1. CsFe$_3$Te$_2$O$_6$F$_6$ (P$\bar{3}$m1, No. 164): ML-r2SCAN+U energy separation to the next valence band of the same spin 0.096 eV
2. NpLi$_3$O$_4$ (I4/mmm, No. 139): ML-r2SCAN energy separation to the next valence band of the same spin 0.383 eV
3. VNiO$_4$ (C2/c, No. 15): ML-r2SCAN+U energy separation to the next valence band of the same spin 0.031 eV
4. TiB$_2$VSe$_6$ (C2/c, No. 15): ML-r2SCAN+U energy separation to the next valence band of the same spin 0.014 eV